Estimates, from a fitted model

For each compound: ML-estimated refractive index; ML-estimated band gap [eV]
Sr3Ti1.95Nb0.05O7, 2.22, 3.29
NbBr3O, 2.27, 2.32
Li0.2Na1.8Lu2TeB2O10, 1.77, 4.12
C2Li2MgO6, 1.62, 6.85
AlF3H2PbS2, 1.99, 3.51
FRb3Se, 1.79, 3.35
BaCl4H4Na2O2, 1.58, 6.60
K6CaAl2Pd3S10, 2.17, 1.83